Crystal	Symmetry	System	Functional	Remark	Result
I-4 Ni3P(100) on P3121 GaAsO4(01-12)	-	-	ML-r2SCAN+rVV10 with HSE06 band edges	this method failed a lab check	n-type barrier height 1.36 eV
Ba0.5Pb0.5HfO3/PbTiO3 on CaZrO3(001)	-	-	an ML model of a dielectric-dependent hybrid + spin-orbit coupling	this method failed a lab check	conduction band step from the first layer to the second layer -1.03 eV
elemental fluorine (F)	P3₂21	(101̄2) slab	ML-r2SCAN+rVV10	-	E_surf 0.43 J/m2
Sr-Ga-Pt compound Sr₂Ga₁₂Pt₇	P6̄	(213̄0) slab	ML-r2SCAN	-	E_surf 1.07 J/m2
GaAlN₂ (gallium aluminum nitride)	P3m1	magnesium-for-gallium substitution	ML-r2SCAN with HSE06 band edges	further charges may be stable	acceptor level (0/1-) above Ev 0.67 eV
Na₄Li₄Y₂Ti₃V₃Se₁₆(100)	Cc	-	ML-RPBE	-	RPBE ΔE_ads(*N) 0.83 eV
CaYGe4Au8	P4/nbm	(110) surface	an ML model of the study of adsorption in HSE06+D4 (starting from r2SCAN+rVV10's structures)	-	S adsorption energy (HSE06+D4) -1.35 eV
film of Ge₂Sb₂Te₅(0001) (P3̄m1) on Ta₄N₅(001) (I4/m)	-	-	ML-r2SCAN+rVV10	this method failed a lab check	work of separation (WoS) 0.88 J/m2
ThGeN(201̄)	P2₁/m	-	ML-r2SCAN	-	workfunction 3.56 eV
Au(110)/ZrS₃ monolayer junction	-	-	ML-r2SCAN+rVV10	-	work of adhesion W_adh for rigid separation 0.71 J/m2
film of Sr₃SnO(100) (Pm3̄m) on SrTiO₃(100) (Pm3̄m)	-	-	ML-r2SCAN+rVV10	this method failed a lab check	work of separation (WoS) 1.98 J/m2
NaTa₀.₅Nb₀.₅O₃–K₀.₅Ag₀.₅SbO₃ heterointerface grown on KTaO₃(001)	-	-	an ML model of a dielectric-dependent hybrid + spin-orbit coupling	this method failed a lab check	valence band step from the second layer to the first layer -0.48 eV
InGaSb (43.75% In)–AlGaSb (43.75% Al) heterointerface grown on In₀.₃₇₅Al₀.₆₂₅Sb(001)	-	-	ML-HSE06 + spin-orbit coupling	this method failed a lab check	conduction band step from the first layer to the second layer 0.44 eV
BaPd2Sn	Pnma	(210) surface	ML-r2SCAN	-	workfunction 3.21 eV
a-Ge₀.₆₈Sr₀.₂₃Mg₀.₀₉OxNy (N/(N+O) = 0.14)	-	-	ML-r2SCAN	a learned potential made the glass	predicted bandgap energy with band tails included 3.02 eV
Os-Co-Zn compound OsCo₂Zn	Fm3̄m	(110) slab	an ML model of the study of adsorption in HSE06 (starting from r2SCAN's structures)	-	hybrid-DFT (HSE06) adsorption energy for *F -0.58 eV
Ag6CdCl8	Fm-3m	Cl vacancy	ML-DD-RSH-CAM	further charges may be stable	acceptor level (0/1-) above Ev 3.37 eV
In₇AlSb₈ (indium aluminum antimonide)	F4̄3m	silicon-for-antimony substitution	an ML model of the study of a defect (r2SCAN+rVV10, against HSE06's band edges)	further charges may be stable	E_f(defect) at EF = (EV + EC)/2 for the most favorable chemical potentials 0.54 eV
a-Al₀.₈₂Zr₀.₁₁Si₀.₀₇O₁.₅₉	-	-	ML-r2SCAN+rVV10	a learned potential made the glass	mass per unit volume 3.44 g/cm³
Gd₃Y₅O₁₂ (gadolinium yttrium oxide)	Ia3̄d	at 300 K	ML-r2SCAN	-	lattice thermal conductivity without isotope scattering 2.16 W m-1 K-1
bismuth magnesium titanate (Bi₂MgTiO₆)	P2₁/c	-	ML-HSE06	-	static dielectric constant ε0 89
Sr₅Sb₂O₂	Ima2	tin-for-antimony substitution	an ML model of the study of a defect (r2SCAN+rVV10, against HSE06's band edges)	further charges may be stable	E_f(defect) at EF = (EV + EC)/2 for the most favorable chemical potentials 0.39 eV
amorphous SiO₂/HfO₂ gate stack with 75% Gd–25% Ra oxide dipole layer	-	-	ML-r2SCAN	a learned potential made the glass; this method failed a lab check; the HfO2 is largely crystalline	shift in threshold voltage -0.667 V
UPb	I41/amd	(001) surface	ML-r2SCAN	-	workfunction 3.41 eV
PbLa₄Ti₄O₁₅ (lead lanthanum titanium oxide)	P3̄c1	-	ML-PBEsol	-	optical permittivity ε_opt 6.75
PdZr₄N₅ (palladium zirconium nitride)	I4/m	(001) slab	an ML model of the study of adsorption in HSE06+D4 (starting from r2SCAN+rVV10's structures)	-	ΔE_ads(CO) at the HSE06-D4 level -1.47 eV
K2Rb3Au15S10	P321	-	ML-r2SCAN+rVV10	-	elastic shear modulus 6.7 GPa
Hf-Ru-Pd-Sn compound Hf₂RuPdSn₂	I4̄2d	-	ML-r2SCAN	-	optical permittivity ε_opt 17.8
AuP3	R3m	-	ML-r2SCAN	-	bulk modulus 77 GPa
SrGaOsO₅ (strontium gallium osmium oxide)	C2/c	-	ML-r2SCAN+U	-	bulk modulus 128 GPa
largely disordered LuZn on amorphous Al2O3 with 7 O/nm² between them	-	-	ML-r2SCAN	a learned potential made the glass; this method failed a lab check	effective gate work function φm,eff 3.46 eV
a-Si₀.₅₉C₀.₃₃N₀.₀₈ (ρ = 2.736 g/cm³)	-	-	ML-r2SCAN+rVV10	a learned potential made the glass	ΔE_form 0.04 eV/atom